Machine-learning estimates, not calculations

{"compound": "tetragonal PbTiO3(100)/cubic Y3Al5O12(100) interface", "method": "ML-predicted r²SCAN+rVV10", "W_sep [J/m^2]": 1.8}
{"compound": "I41md TaAs(001) on R-3m B(01-12)", "method": "ML-predicted r²SCAN+rVV10", "remark": "this method failed a lab check: work of separation", "W_sep [J/m^2]": 4.38}